Values estimated by a neural network (not calculations).

ML-r2SCAN+rVV10 gives non-crystalline La20.2Zr19.4O43.5N16.9 (remark: a learned potential made the glass) an E_form of -3.09 eV per atom.

ML-r2SCAN+rVV10 gives non-crystalline Hf26.7Nb6.3O63N4 (remark: a learned potential made the glass) an E_form of -3.43 eV per atom.

ML-r2SCAN+rVV10 gives non-crystalline SiB3.167C10.667N1.833 (ρ = 3.048 g/cm³) (remark: a learned potential made the glass) an E_form of 0.31 eV per atom.

ML-r2SCAN+rVV10 predicts that amorphous Co60Hf30Si10 oxynitride with 50% N (remark: a learned potential made the glass) has an E_form of -1.67 eV per atom.